Task: estimate the ML-r²SCAN result for Gd2CO4Te in P21212 (remark: without LO-TO splitting).
Answer: ω_max(Γ) 1725 cm-1

Task: estimate the ML-HSE06 result for SrSi4O9 in P321 (remark: without LO-TO splitting).
Answer: ω_max(Γ) 1145 cm-1

Q: What does ML-r²SCAN give for Al2BiTePtO9 in C2/c (remark: without LO-TO splitting)?
A: The ω_max(Γ) is 769 cm-1.

Task: estimate the ML-r²SCAN result for AgGa(CO3)2 in C2/c (remark: without LO-TO splitting).
Answer: ω_max(Γ) 1537 cm-1

Task: estimate the ML-r²SCAN result for AgTi2(AsO4)3 in R-3c (remark: without LO-TO splitting).
Answer: ω_max(Γ) 1004 cm-1

Task: estimate the ML-r2SCANh result for BaInSb2NO9 in P2/m (remark: without LO-TO splitting).
Answer: ω_max(Γ) 1117 cm-1

Task: estimate the ML-HSE06 result for Pb2PtO4 in Pbam (remark: without LO-TO splitting).
Answer: ω_max(Γ) 617 cm-1

Task: estimate the ML-r2SCAN+rVV10 result for HgPb2IBrO2 in Cc (remark: without LO-TO splitting).
Answer: ω_max(Γ) 527 cm-1